Surrogate-model predictions for materials that may not exist.

| crystal | space group | theory | ωp,max [eV] |
|---|---|---|---|
| ZrPtBC | P4/nmm | ML-DFT-r2SCAN | 5.29 |